formula, space group, case, method, surface energy per unit area [J/m²]
Ni2Co3S8 (10-10), P63mc, -, ML-DFT-r2SCAN, 0.76
Sc27Os9C34 (021), Cm, -, ML-DFT-r2SCAN, 1.83
Sc4Bi3Te, Cmmm, (010) surface, ML-DFT-r2SCAN, 0.47
LaMgMnFe9Si3 (103), Fddd, -, ML-DFT-r2SCAN, 1.77